Estimates, from a fitted model

Columns: ML-estimated formation energy [eV/at.]; ML-estimated Debye temperature θ_D [kelvin]; ML-estimated polycrystalline bulk modulus [GPa]; ML-estimated melting point T_m [K]; ML-estimated room-temperature thermal conductivity [W/(m K)]
BaNaAsO4 = -2.40 340 60 1500 2.08
ScClO = -3.34 360 42.5 1800 8.3
Zn5Mn2 = -0.08 360 91 1100 24.8
Nb0.2Ta0.8BO4 (space group I41/amd) = -2.96 700 287 1900 14.3
Ni2FeGa = -0.26 320 162 1400 41.7
Pt2Co6K7Br27 = -1.07 130 13.7 660 0.66
CdCr2Cs2Br10 = -1.32 120 13.4 790 0.50
gallium monoiodide = -0.43 150 19.9 590 1.13
Zr0.3Ti0.7N0.935 = -1.82 740 271 3100 48.3
In13Gd3As4 = -0.43 170 52 840 10.9
LiICl2 = -1.10 160 14.7 440 1.00
BRhO3 = -1.79 640 209 1600 26.3
FeSi2Ag7O9 = -1.32 250 101 1200 1.14
manganese tetrachloride = -0.97 190 12.5 410 1.53
BrF2LiO2 = -1.13 260 19.7 440 1.13
Fe4Cs15AsO14 = -1.63 160 26.9 990 0.75
Ti3Ag2Se4S3 = -1.02 230 66 1200 0.77
SnGe3 = 0.02 300 68 810 8.3
TeAs2 = -0.06 220 45.8 790 1.76
ReYb6RbO13 = -3.23 350 134 2100 2.15
Zn2SiH2S5 = -0.76 310 39.3 980 2.17
Ga5Yb3O12 = -2.86 510 179 2100 5.9
CoH4Br2O2 = -0.94 250 21.9 530 2.08
RhBa2F7 = -3.28 260 53 1300 1.41
ZrSb = -0.90 300 95 2000 10.4
Ge0.82Si0.18O2 = -2.18 420 59 1300 6.3
Cd11Nd3 = -0.32 190 57 1100 21.8
SiB2 = -0.11 1000 165 1800 63
Ga2VHf = -0.44 390 137 1800 9.3
Be0.24Mg0.76O = -3.11 930 165 2500 19.5
dibromine pentoxide = 0.03 220 17.1 380 2.19
MnLiF3 = -3.05 470 74 1100 2.61